# Properties predicted by machine learning

formula	space group	system	method	remark	result
Ti2Nb3Co4CuGe5	Pnma, No. 62	-	ML-HSE06	-	estimated band gap 0.00 eV
Ba2Sr2Mn15	R-3m	Mn migration by the vacancy mechanism, path: the easiest	ML-r2SCAN on a learned potential's paths	-	diffusion barrier 0.80 eV
a-SiO2/(Pb,Zr)O_x/a-HfO2 (Pb:Zr = 50:50 in the interlayer)	-	-	ML-r2SCAN	a learned potential made the glass; this method failed a lab check; the HfO2 is largely crystalline	ΔV_th -0.528 V
Au(111) on ZrSi(210) (FeB structure)	-	-	ML-r2SCAN+rVV10	this method failed a lab check	interface separation energy 2.57 J/m²
CaLa2PtO6	P21/c, No. 14	-	ML-HSE06	-	estimated band gap 4.00 eV
K3BiO4	Fddd, No. 70	(1 0 0) face, from the bulk band edges	ML-r2SCAN	-	ionization energy 4.48 eV
a-Ho0.9Ca0.1O1.45 deposited on SiGe	-	-	ML-r2SCAN with hybrid band edges	a learned potential made the glass; this method failed a lab check; 4f levels left out	electron tunneling barrier 1.89 eV
Si (001)–PdCu interface	-	-	ML-r2SCAN with HSE06 band edges	this method failed a lab check	electron injection barrier 0.57 eV